Output of a DFT surrogate for known or invented materials:

- orthorhombic SrTiH₅ (Pnma): ML-r2SCAN meta-GGA predicted band gap 0.08 eV
- tetragonal Ba₃SrCa₁₆Te₂₀ (I4/mmm): ML-r2SCAN meta-GGA predicted band gap 1.83 eV
- SiGe (Ge content 81.25%)/SiGe (Ge content 25%) heterojunction on Si₀.₅Ge₀.₅(001): ML-HSE06+SOC (remark: this method failed a lab check) hole barrier from the first layer into the second 0.48 eV
- LaIrCu (Pnma): ML-r2SCAN meta-GGA plasma frequency 2.92 eV
- Tl(10-10)/single-layer GaS contact: ML-r2SCAN+rVV10 unrelaxed work of separation 0.29 J/m²
- orthorhombic GaVSe₂ (Pmna): ML-r2SCAN+rVV10 plasma frequency 1.35 eV
- tetragonal Pa₃Ag₇Au₂ (P4/mmm): ML-r2SCAN+rVV10 energy of formation -0.08 eV/atom
- hexagonal yttrium scandate (YScO₃) (P6₃cm): ML-HSE06, on the structure from r2SCAN electronic permittivity 3.74
- trigonal Sc₃C₂ (P3m1): ML-HSE06 hybrid DFT predicted band gap 0.00 eV
- β-AlIn0.25Ga0.75O3/β-Al1.5Ga0.5O3 on β-AlIn0.5Ga0.5O3(010): an ML model of a dielectric-dependent hybrid+SOC (remark: this method failed a lab check) hole barrier from the first layer into the second 0.06 eV
- triclinic Rb₄CuGe₂O₇ (01-1) surface (P-1), from the bulk band edges: ML-HSE06 hybrid DFT ionization energy 4.75 eV
- monoclinic P₂Te₂O₉ (Cc), substitutional chlorine impurity at the oxygen site (Cl_O), in the growth that favours it most: ML-r2SCAN with HSE06 band edges (remark: further charges may be stable) formation energy with Fermi level in mid gap 1.66 eV
- SmFeGa4 (Pmma): ML-r2SCAN meta-GGA shear modulus 53 GPa
- orthorhombic Si₂Sn₃Ge₃Se₁₀ (F222): ML-r2SCAN and r2SCAN+rVV10 electronic permittivity 10.7
- Sr0.5Pb0.5SnO3/SrSnO3 on LaScO3(001): an ML model of a dielectric-dependent hybrid+SOC (remark: this method failed a lab check) hole barrier from the first layer into the second 1.10 eV
- AlGaAs (Al content 37.5%)/GaAs heterojunction on InP(001): ML-HSE06+SOC (remark: this method failed a lab check) electron barrier from the first layer into the second -0.33 eV